{"formula": "amorphous Mo77Ca23 oxynitride with 39% N", "xc": "ML-r²SCAN with HSE06's shift", "remark": "a learned potential made the glass; this method failed a lab check", "predicted Tauc gap [eV]": 3.18}
{"formula": "amorphous Sc48Ta30Ge22 oxide", "xc": "ML-r²SCAN with HSE06's shift", "remark": "a learned potential made the glass; this method failed a lab check", "predicted Tauc gap [eV]": 5.07}
{"formula": "amorphous As42Si15Ge4Se39", "xc": "ML-r²SCAN with HSE06's shift", "remark": "a learned potential made the glass; this method failed a lab check", "predicted Tauc gap [eV]": 1.48}
{"formula": "amorphous Si60Mg40 oxynitride with 60% N", "xc": "ML-r²SCAN with HSE06's shift", "remark": "a learned potential made the glass; this method failed a lab check", "predicted Tauc gap [eV]": 4.70}
{"formula": "amorphous Sb32As7Ge2Bi59", "xc": "ML-r²SCAN with HSE06's shift", "remark": "a learned potential made the glass; this method failed a lab check", "predicted Tauc gap [eV]": 0.55}
{"formula": "amorphous Al84Mg16 oxide", "xc": "ML-r²SCAN with HSE06's shift", "remark": "a learned potential made the glass; this method failed a lab check", "predicted Tauc gap [eV]": 5.29}
{"formula": "amorphous titanium-germanium-tellurium (19 at.% Ti, 53 at.% Ge and 28 at.% Te)", "xc": "ML-r²SCAN with HSE06's shift", "remark": "a learned potential made the glass; this method failed a lab check", "predicted Tauc gap [eV]": 0.92}
{"formula": "a-Si₁₆.₆Ga₈.₆Sc₇.₆Ge₃.₂O₆₄", "xc": "ML-r²SCAN with HSE06's shift", "remark": "a learned potential made the glass; this method failed a lab check", "predicted Tauc gap [eV]": 5.59}
{"formula": "amorphous antimony-tellurium-selenium (36 at.% Sb, 8 at.% Te and 56 at.% Se)", "xc": "ML-r²SCAN with HSE06's shift", "remark": "a learned potential made the glass; this method failed a lab check", "predicted Tauc gap [eV]": 1.21}
{"formula": "a-Zr₂₄.₅Al₈Ta₃.₈La₁.₉O₃₈.₃N₂₃.₅", "xc": "ML-r²SCAN with HSE06's shift", "remark": "a learned potential made the glass; this method failed a lab check", "predicted Tauc gap [eV]": 3.39}
{"formula": "amorphous Co63Y33Sr4 oxide", "xc": "ML-r²SCAN with HSE06's shift", "remark": "a learned potential made the glass; this method failed a lab check", "predicted Tauc gap [eV]": 3.86}
{"formula": "a-Si₂₁.₂Ta₁₂.₁Sc₃.₃O₃₄.₉N₂₈.₅", "xc": "ML-r²SCAN with HSE06's shift", "remark": "a learned potential made the glass; this method failed a lab check", "predicted Tauc gap [eV]": 3.66}
{"formula": "a-Ta₁₆.₈Y₇.₃Si₇.₆O₆₈.₃", "xc": "ML-r²SCAN with HSE06's shift", "remark": "a learned potential made the glass; this method failed a lab check", "predicted Tauc gap [eV]": 4.99}
{"formula": "a-Si₂₂.₁Sr₁₃Al₃.₁O₆₁.₈", "xc": "ML-r²SCAN with HSE06's shift", "remark": "a learned potential made the glass; this method failed a lab check", "predicted Tauc gap [eV]": 6.22}
{"formula": "amorphous Hf70Al19Si6Ti5 oxide", "xc": "ML-r²SCAN with HSE06's shift", "remark": "a learned potential made the glass; this method failed a lab check", "predicted Tauc gap [eV]": 4.56}
{"formula": "amorphous Ti59Ge29Hf12 oxide", "xc": "ML-r²SCAN with HSE06's shift", "remark": "a learned potential made the glass; this method failed a lab check", "predicted Tauc gap [eV]": 4.24}
{"formula": "amorphous Si51Ti38Sr11 oxide", "xc": "ML-r²SCAN with HSE06's shift", "remark": "a learned potential made the glass; this method failed a lab check", "predicted Tauc gap [eV]": 4.54}
{"formula": "a-Li₅₇.₉Si₄.₄O₃₇.₇", "xc": "ML-r²SCAN with HSE06's shift", "remark": "a learned potential made the glass; this method failed a lab check", "predicted Tauc gap [eV]": 5.15}
{"formula": "amorphous Nb54Te46 oxide", "xc": "ML-r²SCAN with HSE06's shift", "remark": "a learned potential made the glass; this method failed a lab check", "predicted Tauc gap [eV]": 3.69}
{"formula": "a-Na₅₉.₁B₈.₈O₁₀.₆N₂₁.₅", "xc": "ML-r²SCAN with HSE06's shift", "remark": "a learned potential made the glass; this method failed a lab check", "predicted Tauc gap [eV]": 2.35}
{"formula": "a-Zr₁₂.₃Nb₁₁Hf₈.₂O₆₈.₅", "xc": "ML-r²SCAN with HSE06's shift", "remark": "a learned potential made the glass; this method failed a lab check", "predicted Tauc gap [eV]": 4.37}
{"formula": "amorphous Hf79La14Y7 oxynitride with 41% N", "xc": "ML-r²SCAN with HSE06's shift", "remark": "a learned potential made the glass; this method failed a lab check", "predicted Tauc gap [eV]": 3.39}
{"formula": "a-Si₁₇.₁K₁₄.₄Sr₁₀.₈Pb₂.₇O₅₅", "xc": "ML-r²SCAN with HSE06's shift", "remark": "a learned potential made the glass; this method failed a lab check", "predicted Tauc gap [eV]": 4.38}
{"formula": "amorphous germanium-phosphorus (58 at.% Ge and 42 at.% P)", "xc": "ML-r²SCAN with HSE06's shift", "remark": "a learned potential made the glass; this method failed a lab check", "predicted Tauc gap [eV]": 0.67}
{"formula": "amorphous La87Nb13 oxide", "xc": "ML-r²SCAN with HSE06's shift", "remark": "a learned potential made the glass; this method failed a lab check", "predicted Tauc gap [eV]": 4.64}
{"formula": "amorphous lutetium-magnesium-germanium-selenium (61 at.% Lu, 11 at.% Mg, 20 at.% Ge and 8 at.% Se)", "xc": "ML-r²SCAN with HSE06's shift", "remark": "a learned potential made the glass; this method failed a lab check", "predicted Tauc gap [eV]": 2.33}
{"formula": "amorphous Si74Sr21Al5 oxide", "xc": "ML-r²SCAN with HSE06's shift", "remark": "a learned potential made the glass; this method failed a lab check", "predicted Tauc gap [eV]": 6.56}
{"formula": "amorphous aluminum-gallium-arsenic-selenium (51 at.% Al, 17 at.% Ga, 17 at.% As and 15 at.% Se)", "xc": "ML-r²SCAN with HSE06's shift", "remark": "a learned potential made the glass; this method failed a lab check", "predicted Tauc gap [eV]": 1.69}
{"formula": "amorphous As44Ge45Se11", "xc": "ML-r²SCAN with HSE06's shift", "remark": "a learned potential made the glass; this method failed a lab check", "predicted Tauc gap [eV]": 0.52}
{"formula": "amorphous La63Si27Zr10 oxynitride with 12% N", "xc": "ML-r²SCAN with HSE06's shift", "remark": "a learned potential made the glass; this method failed a lab check", "predicted Tauc gap [eV]": 4.26}
{"formula": "a-Hf₂₁.₇Sc₉.₃Al₄.₆O₆₄.₃", "xc": "ML-r²SCAN with HSE06's shift", "remark": "a learned potential made the glass; this method failed a lab check", "predicted Tauc gap [eV]": 5.52}
{"formula": "amorphous Hf47Si31Ni22 oxide", "xc": "ML-r²SCAN with HSE06's shift", "remark": "a learned potential made the glass; this method failed a lab check", "predicted Tauc gap [eV]": 5.19}